Machine-learning estimates, not calculations

compound  functional  remark  work of separation W_sep [J/m²]
I4/mcm Mo2B(101) on Pbcn MgNb2O6(100)  ML-estimated r2SCAN+rVV10  this method failed a lab check: work of separation  1.48
P213 PdGa(110) on Fd-3m LaRh2(111)  ML-estimated r2SCAN+rVV10  -  3.06
Ce(001) on Zr-ended SrZrO3(010) (orthorhombic perovskite structure)  ML-estimated r2SCAN+rVV10  this method failed a lab check: a work of adhesion's change between two substrates  1.76
Ru(10-10) [P63/mmc] deposited on Co2MnAl(100) [Fm-3m]  ML-estimated r2SCAN+rVV10  -  5.25